Machine-learning estimates, not calculations

ZrSiSe(001) (P4/nmm) on top of ZrSi$_2$(001) (Cmcm) by ML-estimated r2SCAN+rVV10 => interfacial work of separation 0.87 J/m^2
SrHg(110) (Pm$\bar{3}$m) on top of Pt$_2$B(0001) (P6$_3$/mmc) by ML-estimated r2SCAN+rVV10 => interfacial work of separation 2.82 J/m^2
Pm-3m MgAg(110) on Pm-3m ZrRu(100) by ML-estimated r2SCAN+rVV10 => interfacial work of separation 3.1 J/m^2
Ag(110) (Fm$\bar{3}$m) on top of Ir$_2$Si(100) (Pnma) by ML-estimated r2SCAN+rVV10 => interfacial work of separation 2.8 J/m^2
Y$_2$BiO$_2$(001) (I4/mmm) on top of CaHI(001) (P4/nmm) by ML-estimated r2SCAN+rVV10 (remark: this method failed a lab check: work of separation) => interfacial work of separation 0.73 J/m^2
Y$_3$Ge$_4$(001) (Cmcm) on top of Ca$_2$PI(0001) (R$\bar{3}$m) by ML-estimated r2SCAN+rVV10 (remark: this method failed a lab check: work of separation) => interfacial work of separation 0.37 J/m^2
PtP$_2$(100) (Pa$\bar{3}$) on top of BaZnF$_4$(010) (Cmc2$_1$) by ML-estimated r2SCAN+rVV10 => interfacial work of separation 0.44 J/m^2
Ga$_4$GeO$_8$(001) (C2/m) on top of LaCuO$_2$(11$\bar{2}$0) (R$\bar{3}$m) by ML-estimated r2SCAN+rVV10 => interfacial work of separation 1.45 J/m^2
NbC(100) (Fm$\bar{3}$m) on top of IrO$_2$(100) (P4$_2$/mnm) by ML-estimated r2SCAN+rVV10 => interfacial work of separation 2.96 J/m^2
P63/mmc Ru2B3(10-11) on Fm-3m Mg2Ge(110) by ML-estimated r2SCAN+rVV10 (remark: this method failed a lab check: work of separation) => interfacial work of separation 2.52 J/m^2
CaTiO$_3$(001) (Pnma) on top of PbTe(110) (Fm$\bar{3}$m) by ML-estimated r2SCAN+rVV10 => interfacial work of separation 0.49 J/m^2
TiRe(110) (Pm$\bar{3}$m) on top of Ni$_3$S$_2$(21$\bar{3}$1) (R32) by ML-estimated r2SCAN+rVV10 => interfacial work of separation 3.34 J/m^2
Nb$_5$Se$_4$(110) (I4/m) on top of PdGe(101) (Pnma) by ML-estimated r2SCAN+rVV10 => interfacial work of separation 1.37 J/m^2
ZrGe$_2$(010) (Cmcm) on top of ZnSiAs$_2$(100) (I$\bar{4}$2d) by ML-estimated r2SCAN+rVV10 (remark: this method failed a lab check: work of separation) => interfacial work of separation 1.42 J/m^2
Fe$_2$B(001) (I4/mcm) on top of TaAs(001) (I4$_1$md) by ML-estimated r2SCAN+rVV10 => interfacial work of separation 5.52 J/m^2
Ti$_2$N(101) (anti-rutile structure) covered by Co(0001) by ML-estimated r2SCAN+rVV10 (remark: this method has passed no lab check, and failed one on pairs that react) => interfacial work of separation 3.31 J/m^2
PbTe(110) (Fm$\bar{3}$m) on top of Lu$_2$Si$_2$O$_7$(010) (C2/m) by ML-estimated r2SCAN+rVV10 => interfacial work of separation 0.82 J/m^2
Mo$_3$Si(100) (Pm$\bar{3}$n) on top of W$_5$Si$_3$(100) (I4/mcm) by ML-estimated r2SCAN+rVV10 => interfacial work of separation 4.05 J/m^2
Pd$_7$Se$_2$(10$\bar{1}$) (P2$_1$/c) on top of Cu$_3$Sn(001) (Pmmn) by ML-estimated r2SCAN+rVV10 => interfacial work of separation 2.54 J/m^2
Ag$_3$Sn(100) (Pmmn) on top of Sc$_2$C(0001) (P$\bar{3}$m1) by ML-estimated r2SCAN+rVV10 => interfacial work of separation 2.56 J/m^2
Cmcm Pd3S(001) on Pnma Cr3C(010) by ML-estimated r2SCAN+rVV10 => interfacial work of separation 4.3 J/m^2
CsS(011) (Immm) on top of Ag$_2$BaGeS$_4$(110) (I$\bar{4}$2m) by ML-estimated r2SCAN+rVV10 => interfacial work of separation 0.47 J/m^2
HoS(100) (Fm$\bar{3}$m) on top of As$_2$Te$_3$(001) (C2/m) by ML-estimated r2SCAN+rVV10 (remark: this method failed a lab check: work of separation) => interfacial work of separation 0.94 J/m^2
IrSi(010) (Pnma) on top of CaSnO$_3$(01$\bar{1}$2) (R$\bar{3}$) by ML-estimated r2SCAN+rVV10 (remark: this method failed a lab check: work of separation) => interfacial work of separation 2.69 J/m^2